Surrogate-model predictions

Pm-3m LaPb3(100) on P213 OsSi(100) by ML-estimated r2SCAN+rVV10 (remark: this method failed a lab check: work of separation) → ideal work of separation (W<sub>sep</sub>) 3 J/m^2
MgAg (110) (Pm-3m)/NbAs (103) (I4<sub>1</sub>md) stack by ML-estimated r2SCAN+rVV10 → ideal work of separation (W<sub>sep</sub>) 1.7 J/m^2
Al (111) (Fm-3m)/SiO<sub>2</sub> (110) (I-42d) stack by ML-estimated r2SCAN+rVV10 (remark: this method failed a lab check: work of separation) → ideal work of separation (W<sub>sep</sub>) 1.5 J/m^2
Pnma SrSnO3(001) on F-43m LiZnP(110) by ML-estimated r2SCAN+rVV10 → ideal work of separation (W<sub>sep</sub>) 1.5 J/m^2
TiRe (110) (Pm-3m)/Ca<sub>4</sub>P<sub>2</sub>O (001) (I4/mmm) stack by ML-estimated r2SCAN+rVV10 (remark: this method failed a lab check: work of separation) → ideal work of separation (W<sub>sep</sub>) 1.8 J/m^2
Pm-3m TbMg(111) on F-43m BeS(110) by ML-estimated r2SCAN+rVV10 (remark: this method failed a lab check: work of separation) → ideal work of separation (W<sub>sep</sub>) 1.3 J/m^2
Fm-3m Ni(111) on I-4 Ni3P(101) by ML-estimated r2SCAN+rVV10 → ideal work of separation (W<sub>sep</sub>) 3.8 J/m^2
P-6m2 MoP(10-10) on I4/mmm Rb2HgO2(001) by ML-estimated r2SCAN+rVV10 (remark: this method failed a lab check: work of separation) → ideal work of separation (W<sub>sep</sub>) 0.4 J/m^2
Fe (111) (Im-3m)/Na<sub>2</sub>O (111) (Fm-3m) stack by ML-estimated r2SCAN+rVV10 (remark: this method failed a lab check: work of separation) → ideal work of separation (W<sub>sep</sub>) 2 J/m^2
ScS (100) (Fm-3m)/SnO<sub>2</sub> (100) (P4<sub>2</sub>/mnm) stack by ML-estimated r2SCAN+rVV10 (remark: this method failed a lab check: work of separation) → ideal work of separation (W<sub>sep</sub>) 2.1 J/m^2
AlInP<sub>2</sub> (100) (P-4m2) [zincblende (110)]/Cu<sub>2</sub>CdGeSe<sub>4</sub> (001) (I-42m) stack by ML-estimated r2SCAN+rVV10 → ideal work of separation (W<sub>sep</sub>) 0.6 J/m^2
Ga (010)–CoSi<sub>2</sub> (111) (fluorite type) interface by ML-estimated r2SCAN+rVV10 (remark: this method has passed no lab check, and failed one on pairs that react) → separation work 2.6 J/m^2
Cmc21 K2Se3(110) on P63/mmc LiO(10-10) by ML-estimated r2SCAN+rVV10 → ideal work of separation (W<sub>sep</sub>) 0.5 J/m^2
Ir (001)–ScN (001) (rock salt type) interface by ML-estimated r2SCAN+rVV10 (remark: this method failed its lab check) → separation work 2.3 J/m^2
YbSi<sub>2</sub> (10-11) (P6/mmm)/VIr<sub>3</sub> (100) (Pm-3m) stack by ML-estimated r2SCAN+rVV10 → ideal work of separation (W<sub>sep</sub>) 4.7 J/m^2
Ti (0001) (P6<sub>3</sub>/mmc)/Ag<sub>2</sub>ZnSiS<sub>4</sub> (010) (Pc) stack by ML-estimated r2SCAN+rVV10 (remark: this method failed a lab check: work of separation) → ideal work of separation (W<sub>sep</sub>) 2.3 J/m^2